Estimates for ideal, clean interfaces

compound & method & remark & work of separation W$_{sep}$ [J/m²] \\
\hline
YGe$_{3}$(001) [Cmcm]/Ru$_{4}$Si$_{3}$(001) [Pnma] & surrogate r2SCAN+rVV10 & - & 2.76 \\
Li$_{2}$O(111) [Fm-3m]/InP(111)A [F-43m] & surrogate r2SCAN+rVV10 & - & 0.43 \\
Na$_{2}$O(110) [Fm-3m]/Ta$_{2}$O$_{5}$(100) [C2/c] & surrogate r2SCAN+rVV10 & - & 1.21 \\
Pm-3m LaCd(110) on Fd-3m La2Zr2O7(110) & surrogate r2SCAN+rVV10 & this method failed a lab check: work of separation & 1.23 \\
Cr(100) [Im-3m]/KBr(100) [Fm-3m] & surrogate r2SCAN+rVV10 & this method failed a lab check: work of separation & 0.34 \\
LaS(100) [Fm-3m]/YSb(100) [Fm-3m] & surrogate r2SCAN+rVV10 & - & 0.76 \\
TiAl(101) [P4/mmm]/YSi$_{2}$(10-10) [P6/mmm] & surrogate r2SCAN+rVV10 & - & 2.55 \\
Pd$_{4}$S(001) [P-42$_{1}$c]/Ba$_{2}$ZnO$_{3}$(001) [C2/c] & surrogate r2SCAN+rVV10 & this method failed a lab check: work of separation & 1.47 \\
NdCd(100) [Pm-3m]/K(111) [Im-3m] & surrogate r2SCAN+rVV10 & - & 0.77 \\
Co$_{2}$MnSi(110) [Fm-3m]/RuO$_{2}$(100) [P4$_{2}$/mnm] & surrogate r2SCAN+rVV10 & - & 2.65 \\
PdSb$_{2}$(100) [Pa-3]/Th(100) [Fm-3m] & surrogate r2SCAN+rVV10 & - & 2.37 \\
Xe(111) [Fm-3m]/Si$_{3}$N$_{4}$(10-10) [P6$_{3}$/m] & surrogate r2SCAN+rVV10 & - & 0.23 \\
HfSi$_{2}$(010) [Cmcm]/PtSi(100) [Pnma] & surrogate r2SCAN+rVV10 & - & 3.68 \\
Mo$_{2}$C(010) [Pbcn]/ZrRu(111) [Pm-3m] & surrogate r2SCAN+rVV10 & - & 4.64 \\
SrHg(110) [Pm-3m]/ZnSb(100) [Pbca] & surrogate r2SCAN+rVV10 & this method failed a lab check: work of separation & 1.04 \\
rutile-type RuO$_{2}$(101)/In(101) interface & surrogate r2SCAN+rVV10 & this method has passed no lab check, and failed one on pairs that react & 1.58 \\
X1 oxyorthosilicate-type La$_{2}$SiO$_{5}$(100)/Na(110) interface & surrogate r2SCAN+rVV10 & this method failed a lab check: a work of adhesion's change between two substrates & 0.71 \\
ScAuSn(110) [F-43m]/Er$_{2}$O$_{2}$Se(01-11) [P-3m1] & surrogate r2SCAN+rVV10 & - & 1.19 \\
TaIrTe$_{4}$(001) [Pmn2$_{1}$]/PbF$_{2}$(110) [Fm-3m] & surrogate r2SCAN+rVV10 & this method failed a lab check: work of separation & 0.25 \\
R-3m PdCoO2(01-12) on Imma Zn2SnO4(010) [spinel (110)] & surrogate r2SCAN+rVV10 & this method failed a lab check: work of separation & 1.68 \\
Cmmm Nb5B6(010) on Fm-3m CaF2(110) & surrogate r2SCAN+rVV10 & this method failed a lab check: work of separation & 0.96 \\
Sb$_{2}$Se$_{3}$(100) [Pnma]/CoAsS(010) [Pca2$_{1}$] & surrogate r2SCAN+rVV10 & - & 0.46 \\
P6/mmm ZrB2(11-20) on R-3m NaTmS2(10-14) & surrogate r2SCAN+rVV10 & this method failed a lab check: work of separation & 1.45 \\
Pd(100) [Fm-3m]/Ni$_{3}$S$_{2}$(10-11) [R32] & surrogate r2SCAN+rVV10 & - & 2.82 \\
ZrB$_{12}$(110) [Fm-3m]/V$_{8}$N(100) [P4$_{2}$/mnm] & surrogate r2SCAN+rVV10 & - & 6.09 \\
Fd-3m YPt2(110) on Pna21 MgGeN2(010) & surrogate r2SCAN+rVV10 & this method failed a lab check: work of separation & 2.1 \\
TmTl(110) [Pm-3m]/BaF$_{2}$(110) [Fm-3m] & surrogate r2SCAN+rVV10 & this method failed a lab check: work of separation & 0.82 \\
Re(10-10) [P6$_{3}$/mmc]/AuSn(10-11) [P6$_{3}$/mmc] & surrogate r2SCAN+rVV10 & - & 2.78 \\
Pm-3m YbPd(111) on P6/mmm NbAu2(10-10) & surrogate r2SCAN+rVV10 & - & 3.2 \\
Rh(110) [Fm-3m]/HfSi(110) [Pnma] & surrogate r2SCAN+rVV10 & - & 5.41 \\
R-3m Y2C(0001) on F-43m GaSb(110) & surrogate r2SCAN+rVV10 & this method failed a lab check: work of separation & 2.07 \\
BaTiO$_{3}$(100) [Amm2]/FeAs$_{2}$(101) [Pnnm] & surrogate r2SCAN+rVV10 & - & 0.84 \\